formula, space group, system, method, remark, result
Mg2GeO4, I4/mmm, "interstitial O, in the growth that favours it most", ML-r2SCAN with HSE06 band edges, further charges may be stable, formation energy with the Fermi level at midgap 2.74 eV
monoclinic europium orthoniobate, -, "P-for-O substitution (P_{O}), under the most favorable growth conditions for the defect", ML-r2SCAN with HSE06 band edges, further charges may be stable, formation energy with the Fermi level at midgap 3.63 eV
"largely disordered Mo3La in contact with a-ZrO2, with 2 O/nm² at the interface", -, -, ML-r2SCAN, a learned potential made the glass; this method failed a lab check, EWF 3.53 eV
P63/mmc YCuO2(10-10) on Fd-3m Ge(111), -, -, ML-r2SCAN+rVV10 with HSE06 band edges, -, barrier height for holes going from YCuO2 to Ge -1.99 eV
Be2SiSe4, "I-42m, no. 121", (001) slab, ML-r2SCAN, -, ionization energy 5.99 eV
non-crystalline B0.54Zn0.46OxNy (N/(N+O) = 0.37), -, -, ML-r2SCAN+rVV10, a learned potential made the glass, Young's modulus E 83 GPa
non-crystalline Si0.6La0.32B0.08O1.8, -, -, ML-r2SCAN, a learned potential made the glass, static dielectric constant 9.8
ZnMoN2, "P622, no. 177", "V_{Zn} migration, ion charge: 2, path: the easiest", ML-r2SCAN on a learned potential's paths, -, migration energy 1.00 eV
monoclinic Zn2V2O7(111)/cubic In2O3(100) junction, -, -, ML-r2SCAN+rVV10 with HSE06 band edges, -, barrier height for holes going from Zn2V2O7 to In2O3 -0.32 eV
RhIn, "Pm-3m, no. 221", (110) slab, an ML model of the study of adsorption in HSE06 (starting from r2SCAN's structures), -, adsorption energy E_ads of H at the HSE06 level -0.45 eV
non-crystalline Hf0.56Al0.44OxNy (N/(N+O) = 0.4), -, -, ML-r2SCAN+rVV10, a learned potential made the glass, formation energy E_f -2.68 eV atom⁻¹
Ruddlesden-Popper Ca3Ti2O7(100) on top of monoclinic As2Te3(100), -, -, ML-r2SCAN+rVV10, this method failed a lab check, work of separation 0.28 J/m^2
SrV4O6, P4/mmm, -, ML-r2SCAN, -, αV/3 at 300 K 8.5 ppm/°C
C26H28N4O10, P-1, -, ML-HSE06, -, predicted VBM–CBM gap 3.27 eV
La3CuGeSe7, "P63, no. 173", "Mg-for-La substitution (Mg_{La}), under the most favorable growth conditions for the defect", ML-r2SCAN+rVV10 with HSE06 band edges, further charges may be stable, formation energy with the Fermi level at midgap 0.85 eV
Tc2RuO6, "F-43m, no. 216", -, ML-r2SCAN, -, predicted VBM–CBM gap 0.00 eV